Rough figures, taken from calculations and perturbed at random.

This section concerns Si migration by the interstitial mechanism in ZnTe (F-43m, zinc-blende, charge +2), whose energy barrier for three-dimensional migration in approximate HSE06 is about 1.19 eV.
For diffusion of interstitial palladium in zinc-blende GaSb (q=0), the energy barrier for three-dimensional migration expected from approximate r2SCAN is about 0.44 eV.
Our approximate r2SCAN estimate of the migration energy in the (0 0 1) plane for diffusion of interstitial vanadium in bulk 2H-WS₂ (q=+2, unpaired electrons: 3) (remark: r2SCAN's barrier changed by -0.15 eV from the smaller supercell to the larger, so it may not be converged in the cell's size) is 1.29 eV.
Within the approximate HSE06 approximation, the energy barrier for three-dimensional migration for diffusion of interstitial boron in diamond-cubic C (q=+1) takes the value about 0.72 eV.
Density functional theory with approximate HSE06 puts the migration barrier height along [0 0 1] for Zr migration by the interstitial mechanism in GeO2 (P3121, α-quartz, charge +2) (remark: At the highest saddle the closed shell isn't the lowest electronic state) at about 2.89 eV.
Based on approximate HSE06, the energy barrier for three-dimensional migration for diffusion of interstitial gold in garnet Y₃Al₅O₁₂ (q=-1) (remark: r2SCAN's barrier changed by +0.37 eV from the smaller supercell to the larger, so it may not be converged in the cell's size; In r2SCAN a form with the displaced host atom further from the guest, or the host further rearranged, lies up to 0.9 eV below the lowest compact form) is estimated at about 0.90 eV.
The table lists the approximate HSE06 energy barrier for three-dimensional migration for Ru migration by the interstitial mechanism in InP (F-43m, zinc-blende, charge +1, unpaired electrons: 3) (remark: The search reached its limit of time before it had tried every likely hop, so a lower path is likelier than usual) as about 0.76 eV.
In this work, the migration barrier height along [0 0 1] for diffusion of interstitial hydrogen in rutile GeO₂ (q=+1) at the approximate r2SCAN level is 0.9 eV.
With approximate HSE06, the energy barrier for three-dimensional migration for In migration by the interstitial mechanism in BN (F-43m, zinc-blende, charge +3) (remark: In r2SCAN a form with the displaced host atom further from the guest, or the host further rearranged, lies up to 0.3 eV below the lowest compact form) is about 5.0 eV.
With the approximate HSE06 functional, the migration energy in the (0 0 1) plane for aluminum-vacancy-assisted migration of aluminum-site tin in wurtzite AlN (q=-2) works out to 3.44 eV.
The short answer is that the approximate HSE06 migration energy in the (0 0 1) plane for diffusion of interstitial nitrogen in anatase TiO₂ (q=-1) is about 2.18 eV.
The migration energy in the (0 0 1) plane for diffusion of interstitial iron in ordered zinc-blende InGaAs₂ (q=+2, unpaired electrons: 4) (remark: The search reached its limit of time before it had tried every likely hop, so a lower path is likelier than usual), according to approximate r2SCAN, is 0.2 eV.
